Estimated by a model fitted to DFT

[ML-r2SCAN+rVV10] tetragonal PdHg(101) on orthorhombic PtGe₂(101): work of separation W_sep = 2 J/m2